A fitted model's guesses:

ML-r2SCAN with HSE06 band edges run on Zn2Ga2Ge5N10 (Cm, no. 8), Sb replacing Ge (Sb_Ge) (remark: further charges may be stable) finished: (+1/0) level relative to the valence band maximum = 2.7 eV
ML-r2SCAN with HSE06 band edges run on Ca2GeO4 (Imma, no. 74), vacant O site (Va_O) (remark: further charges may be stable) finished: (+1/0) level relative to the valence band maximum = 3.4 eV
ML-hybrid DFT (HSE06) run on Ag2Hg2GeO5 (P2/c, no. 13), Ag self-interstitial (Ag_i) (remark: further charges may be stable) finished: (+1/0) level relative to the valence band maximum = 1.3 eV
ML-hybrid DFT (HSE06) run on BaCr4O8(PO4)2 (I-42m, no. 121), vacant Cr site (Va_Cr) (remark: further charges may be stable) finished: (+1/0) level relative to the valence band maximum = 1.0 eV
ML-r2SCAN+rVV10 with HSE06 band edges run on SrSb2Te4 (R-3m, no. 166), Sn replacing Sr (Sn_Sr) (remark: further charges may be stable) finished: (+1/0) level relative to the valence band maximum = 0.1 eV
ML-r2SCAN with HSE06 band edges run on KNaLaNbO5 (P4/nmm, no. 129), Zr replacing La (Zr_La) (remark: further charges may be stable) finished: (+1/0) level relative to the valence band maximum = 4.4 eV
ML-hybrid DFT (HSE06) run on Mg2BeO3 (Imm2), interstitial H (remark: further charges may be stable) finished: (+1/0) level relative to the valence band maximum = 4.2 eV
ML-r2SCAN with HSE06 band edges run on SrLu2O4 (Pnma, no. 62), vacant O site (Va_O) (remark: further charges may be stable) finished: (+1/0) level relative to the valence band maximum = 4.1 eV
ML-hybrid DFT (HSE06) run on Cs3K3Na4Cd3Te8 (Ibam, no. 72), Te on the K site (Te_K) (remark: further charges may be stable) finished: (+1/0) level relative to the valence band maximum = 0.9 eV
ML-r2SCAN+rVV10 with HSE06 band edges run on Cu3NbTe4 (P-43m), Ta on Nb's site (remark: further charges may be stable) finished: (+1/0) level relative to the valence band maximum = 0.0 eV
ML-DD-RSH-CAM run on MgSnAsP (I2_12_12_1, no. 24), Sb replacing Sn (Sb_Sn) (remark: further charges may be stable) finished: (+1/0) level relative to the valence band maximum = 1.6 eV
ML-r2SCAN with HSE06 band edges run on Ca2MgWO6 (P2_1/c, no. 14), Al replacing Mg (Al_Mg) (remark: further charges may be stable) finished: (+1/0) level relative to the valence band maximum = 4.1 eV
ML-hybrid DFT (HSE06) run on AgCd2AlO4 (I-42m), Y on Cd's site (remark: further charges may be stable) finished: (+1/0) level relative to the valence band maximum = 1.3 eV
ML-r2SCAN with HSE06 band edges run on Sn3As8 (I2_13, no. 199), S replacing As (S_As) (remark: further charges may be stable) finished: (+1/0) level relative to the valence band maximum = 0.9 eV
ML-r2SCAN with HSE06 band edges run on CaCd2As2 (P-3m1), Cd on As's site (remark: further charges may be stable) finished: (+1/0) level relative to the valence band maximum = 0.6 eV
ML-r2SCAN with HSE06 band edges run on BaTi5O11 (P2_1/c, no. 14), Cl replacing O (Cl_O) (remark: further charges may be stable) finished: (+1/0) level relative to the valence band maximum = 3.8 eV